Rh₃Se₈ on a 3C-SiC (110) substrate / ML-r²SCAN with HSE06 band edges (remark: this method failed a lab check) / Schottky barrier height for electrons 0.31 eV
MgAg on a 4H-SiC (0001̄) substrate / ML-r²SCAN with HSE06 band edges (remark: this method failed a lab check) / Schottky barrier height for electrons 2.23 eV
Ni2B on 3C-SiC(110) / ML-r²SCAN with HSE06 band edges (remark: this method failed a lab check) / Schottky barrier height for electrons 0.62 eV
Au3Cu on AlN(000-1) / ML-r²SCAN with HSE06 band edges (remark: this method failed a lab check) / Schottky barrier height for electrons 4.10 eV